Machine-learning estimates, not calculations

BAs (F-43m), vacancy-mediated Cu_B (V_B partner) in the 0 charge state, zinc-blende by surrogate r2SCAN => diffusion barrier 2.97 eV
zinc-blende GaP, interstitial O atoms carrying total charge -2 by ML-predicted r2SCAN => long-range migration barrier 1.8 eV
silicon, H on Si moving with a neighbouring V_Si in the -1 charge state by estimated r2SCAN => activation energy for migration 1.89 eV
4H-SiC, Cr(i) in charge state +2 by surrogate HSE06 => migration energy 3.07 eV
CdTe, Si_Cd–V_Cd complex in the 0 charge state, zinc-blende by ML-predicted r2SCAN => long-range migration barrier 1.99 eV
HfO2 (Pca21), interstitial Ru atoms, q = +2, polar orthorhombic by ML-estimated HSE06 => rate-limiting migration barrier 3.24 eV
Y3Al5O12, C_int [+2], garnet by ML-estimated r2SCAN => migration barrier 1.22 eV
Si3N4 (P63/m), S interstitial [+1], β-phase by estimated r2SCAN => activation energy for migration 0.6 eV
GaN (P63mc), F migration by the interstitial mechanism, wurtzite, charge +1 by ML-estimated r2SCAN => migration energy 1.87 eV
Ge (Fd-3m), interstitial Ti diffusion, diamond-cubic, charge +3 by ML-r2SCAN => activation energy for migration 1.17 eV
InGaAs2 (P-4m2), mobile interstitial Pt [+2], ordered zinc-blende by surrogate HSE06 => diffusion barrier 0.84 eV
hafnon, HfSiO4, As on interstitial sites [0] by ML-estimated r2SCAN => hopping barrier for long-range diffusion 0.61 eV
rock-salt MgO, Cr interstitial in charge state +2 by ML-HSE06 => migration barrier 0.71 eV
Al2O3 (R-3c), W interstitial [+4], corundum by ML-estimated r2SCAN => diffusion barrier 4.03 eV
hexagonal La2O3, La-site C with an adjacent La vacancy [-2] by surrogate r2SCAN => energy barrier for diffusion (excluding formation) 2.03 eV
SiGe, -1 state of diffusing Co interstitials, ordered zinc-blende by ML-r2SCAN => activation energy for migration 0.55 eV
TiO2 (P42/mnm), interstitial Co diffusion, rutile, charge +1 by ML-predicted r2SCAN => migration barrier 0.9 eV
zinc-blende AlAs, mobile interstitial Ru carrying total charge 0 by ML-r2SCAN => migration barrier 1.07 eV
tetragonal ZrO2, interstitial Ni atom [+2] by ML-HSE06 => migration barrier 2.14 eV
wurtzite ZnO, mobile interstitial Ti, q = +4 by surrogate r2SCAN => diffusion barrier 1.47 eV
AlN (P63mc), C_Al–V_Al complex carrying total charge -2, wurtzite by estimated r2SCAN => diffusion barrier 3.24 eV
Au (Fm-3m), Br migration by the vacancy mechanism, fcc, on Au's site, paired with a vacancy of Au by ML-r2SCAN => migration enthalpy 0.53 eV
CaF2 (Fm-3m), 0 state of Sn on the Ca site paired with a Ca vacancy, fluorite-type by ML-HSE06 => long-range migration barrier 2.06 eV
YF3 (Pnma), interstitial Cd diffusion, orthorhombic, charge +2 by ML-r2SCAN => hopping barrier for long-range diffusion 1.49 eV
ZnTe (F-43m), vacancy-mediated C_Te (V_Te partner) in the +2 charge state, zinc-blende by estimated HSE06 => long-range migration barrier 1.74 eV
ZnSe (F-43m), diffusing Fe interstitials, q = +2, zinc-blende by estimated r2SCAN => migration barrier 0.56 eV
bixbyite In2O3, diffusing N interstitials, q = -1 by ML-r2SCAN => migration energy 1.73 eV
NiSi2 (Fm-3m), interstitial H atom, fluorite-type by ML-r2SCAN => migration enthalpy 0.41 eV
C, 0 state of Mg_i, diamond-cubic by ML-estimated r2SCAN => diffusion barrier 2.36 eV
BN (P63/mmc), Co migration by the interstitial mechanism, hexagonal, charge +1 by ML-predicted r2SCAN => migration energy 0.19 eV
Si2N2O (Cmc21), carbon hopping via vacancies, orthorhombic, on N's site, paired with a vacancy of N, charge 0 by estimated r2SCAN => migration energy 4.62 eV
bulk 2H-MoS2, -1 state of interstitial I by estimated HSE06 => migration energy 1.11 eV